ML estimates for known or invented materials (not first-principles results).

Calculations on the (01-12) surface of Ca4OsO6 (space group R-3c) (from the bulk band edges) with ML-DFT (r2SCAN) yield a CBM depth below vacuum of 1.89 eV.
Calculations on a (100) slab of CaAlON (space group Pca2₁) (from the bulk band edges) with ML-hybrid DFT (HSE06) yield a CBM depth below vacuum of 0.13 eV.
With ML-hybrid DFT (HSE06), we obtain for the (111) surface of Sr2LaTaO6 (space group C2/m) (from the bulk band edges) a CBM depth below vacuum of 1.31 eV.
Calculations on a (001) slab of Ba₂Cd₂ZnTe₅ (space group I4̄m2) (from the bulk band edges) with ML-r²SCAN+rVV10 yield a CBM depth below vacuum of 3.83 eV.
With ML-hybrid DFT (HSE06), we obtain for a (010) slab of SrCuP₂O₇ (space group P2₁/c) (from the bulk band edges) a CBM depth below vacuum of 3.66 eV.
With ML-hybrid DFT (HSE06), we obtain for a (100) slab of ordered Ba₀.₅Ca₀.₅O (space group I4₁/amd) (from the bulk band edges) a CBM depth below vacuum of 0.12 eV.
With ML-DFT (r2SCAN), we obtain for the (11-20) surface of PbBAsO5 (space group P31) (from the bulk band edges) a CBM depth below vacuum of 3.46 eV.
Calculations on a (101) slab of BaAl₄Sb₂O₁₂ (space group I4/m) (from the bulk band edges) with ML-DFT (r2SCAN) yield a CBM depth below vacuum of 2.02 eV.
Calculations on a (132) slab of ordered Cd₀.₅Zn₀.₅F₂ (space group C2/c) (from the bulk band edges) with ML-DFT (r2SCAN) yield a CBM depth below vacuum of 4.93 eV.
With ML-hybrid DFT (HSE06), we obtain for the (101) surface of K2ZnSi2O6 (space group C2221) (from the bulk band edges) a CBM depth below vacuum of 0.71 eV.
With ML-hybrid DFT (HSE06), we obtain for a (101̄0) slab of MnFeS₂ (space group P6₃mc) (from the bulk band edges) a CBM depth below vacuum of 4.10 eV.
Calculations on the (100) surface of CaCN2 (space group Pnma) (from the bulk band edges) with ML-hybrid DFT (HSE06) yield a CBM depth below vacuum of 0.54 eV.
Calculations on a (001) slab of Ba₂Cu₂ZnO₂S₂ (space group I4/mmm) (from the bulk band edges) with ML-hybrid DFT (HSE06) yield a CBM depth below vacuum of 2.10 eV.
Calculations on the (0001) surface of RaSb2O6 (space group P-31m) (from the bulk band edges) with ML-DFT (r2SCAN) yield a CBM depth below vacuum of 1.09 eV.
With ML-DFT (r2SCAN), we obtain for a (112̄0) slab of GeSeO (space group R3m) (from the bulk band edges) a CBM depth below vacuum of 4.87 eV.
With ML-DFT (r2SCAN), we obtain for the (112) surface of KGaGeO4 (space group I-4) (from the bulk band edges) a CBM depth below vacuum of 3.48 eV.